# ML estimates (not calculations)

Calculations on R3m RbIO₃(112̄0) on Fm3̄m NaF(100) with ML-r2SCAN+rVV10 with HSE06 band edges yield a valence band step from NaF to RbIO₃ of 2.12 eV.